Estimates, from a fitted model

For each compound: ML-estimated linear thermal expansion coefficient [10⁻⁶/K]; ML-estimated shear modulus [GPa]; ML-estimated enthalpy of formation ΔH_f [eV/atom]
Ge1 In6 Te10 (P3_221): 13, 12.3, -0.38
Au2 O6 W1: 10, 37.7, -0.91
GaRbSe2: 23, 11.4, -1.12
Bi1 S4 Si1: 12, 17.1, -0.54
B2 Sn1 V5: 9, 120, -0.49
C4 Os1 Si1 Zr6: 7.7, 121, -0.94
Mn1 S2 Tl2: 17, 13.2, -0.59
Zr0.9Au0.1: 9, 39.9, -0.19